Machine-learning estimates, not calculations

We ran surrogate r²SCAN+rVV10 on a hexagonal AgCoO$_{2}$ (0001)/rhombohedral CaSnF$_{6}$ (01-12) junction and found that its work of interfacial separation is 0.5 J m-2.
When P42/mnm V8N(110) on F-43m CuI(110) is calculated with surrogate r²SCAN+rVV10 (remark: this method failed a lab check: work of separation), the work of interfacial separation is 2.1 J m-2.
We ran surrogate r²SCAN+rVV10 on a cubic ZnSe$_{2}$ (110)/monoclinic HfS$_{3}$ (001) junction and found that its work of interfacial separation is 0.27 J m-2.
We ran surrogate r²SCAN+rVV10 on Pm-3m FeNi3(100) on Pm-3n W(100) and found that its work of interfacial separation is 6 J m-2.
We ran surrogate r²SCAN+rVV10 on a tetragonal LuVO$_{4}$ (110)/chalcopyrite MgGeP$_{2}$ (100) junction and found that its work of interfacial separation is 0.89 J m-2.
We ran surrogate r²SCAN+rVV10 on a cubic Co$_{2}$MnSi (110)/fluorite CaF$_{2}$ (110) junction (remark: this method failed a lab check: work of separation) and found that its work of interfacial separation is 0.74 J m-2.
We ran surrogate r²SCAN+rVV10 on Im-3m Cs(110) on I4/mmm MoSi2(001) and found that its work of interfacial separation is 0.99 J m-2.
We ran surrogate r²SCAN+rVV10 on I4/mcm Mo5Si3(100) on P4/mmm K2PdCl4(001) (remark: this method failed a lab check: work of separation) and found that its work of interfacial separation is 1.57 J m-2.